Throughout this document, values are a machine-learned model's estimates of what the named functional would produce, not calculations or measurements. Some random noise has been added.

When Hf-ended HfB2(0001) (aluminium diboride structure) coated with Cu(111), with 7.8 atoms of B per square nanometre at the boundary (remark: not checked against measurements) is treated with ML-estimated r2SCAN, the interfacial work of separation (both surfaces relaxed, impurity retained by the one that binds it more strongly) is about 3.7 J/m2.
With exchange and correlation described by ML-estimated r2SCAN+rVV10, the relaxed work of separation (cost per unit area of detaching the film, with the impurity on the more favourable face) for the interface between Ir(111) and delafossite-type PtCoO2(01-12) containing 4.3e14 N atoms per square centimetre (remark: this method has passed no lab check, and failed one on pairs that react) is 1.7 J/m2.
Question: For the interface between Ni(001) and MgO(001) (rock salt structure) containing Cr at an areal density of 11.4 nm^-2 (remark: not checked against measurements), what is the impurity-modified work of separation in ML-estimated r2SCAN? Answer: 1.26 J/m².
The table lists the ML-estimated r2SCAN+rVV10 work of separation (relaxed, with the impurity staying on whichever surface gives the lower energy) for Co(0001) on SrO-ended SrTiO3(001) (cubic perovskite structure) with 7.9 O atoms per square nanometre trapped beneath the film (remark: this method failed a lab check: a work of adhesion's change between two substrates) as about 0.7 J/m².
ML-estimated r2SCAN+rVV10 puts the work of separation after relaxation for Ag(001) on SnO2(101) (rutile structure) with 10.4 atoms/nm² of S trapped beneath the film (remark: this method failed a lab check: a work of adhesion's change between two substrates) at 0.44 J/m².
As for tetragonal zirconia-type HfO2(001) covered first with 10.5 H atoms per square nanometre and then with Rh(111) (remark: this method failed a lab check: a work of adhesion's change between two substrates), the impurity-modified work of separation with ML-estimated r2SCAN+rVV10 comes out at 0.39 J/m².
Note on ZrO2(-111) (baddeleyite structure) coated with Ag(111), with 3.8 atoms/nm² of O at the boundary (remark: not checked against measurements): work of separation (relaxed, with the impurity staying on whichever surface gives the lower energy) with ML-estimated r2SCAN is 0.8 J/m2.
ML-estimated r2SCAN puts the relaxed work of separation (impurity left on the energetically preferred surface) for Mo(110) on tetragonal zirconia-type HfO2(001) with 1 ML of S between them (remark: not checked against measurements) at 0.1 J/m2.
In the ML-estimated r2SCAN description of baddeleyite-type ZrO2(-111) covered first with a sheet density of 4.5e14 Cl atoms per cm² and then with Ag(111) (remark: not checked against measurements), the work of separation after relaxation is about 0.3 J/m2.
The value we adopt for the ML-estimated r2SCAN+rVV10 work of separation after relaxation of the interface between Bi(0001) and Mo2N(100) (anti-anatase structure) containing H impurities at 2.2e14 cm⁻² (remark: this method has passed no lab check, and failed one on pairs that react) is about 1.09 J/m².
Next is an interface holding 2.9 atoms of N per square nanometre between Ni(111) and AlF3(11-20) (rhombohedral trifluoride structure) (remark: this method failed a lab check: a work of adhesion's change between two substrates), where ML-estimated r2SCAN+rVV10 puts the relaxed separation work (lower of the values for leaving the impurity on the film or on the substrate) at 0.5 J/m2.
ML-estimated r2SCAN puts the relaxed separation energy per unit area for the Sn(100)/β-silicon nitride-type Si3N4(0001) interface after the addition of 1.3e15 atoms/cm² of Zr (remark: not checked against measurements) at about 2.5 J/m2.
If ML-estimated r2SCAN is used for a layer of NiAl(110) on a substrate of ζ-Fe2N-type Mo2C(111) with C impurities at 6.1e14 cm⁻² sandwiched between them (remark: not checked against measurements), the resulting impurity-modified work of separation is 2.3 J/m².
Evaluating the relaxed work of adhesion for Cu(111) on LiNbO3(11-20) (lithium niobate structure) with B at 3.7 atoms per nm² where the two meet (remark: not checked against measurements) with ML-estimated r2SCAN gives about 1.0 J/m².
For Pd(001) on rock salt-type TiN(001) with 5.6e14 B atoms per square centimetre between them (remark: not checked against measurements), we find the ML-estimated r2SCAN relaxed work of separation (impurity left on the energetically preferred surface) to be 1.37 J/m2.
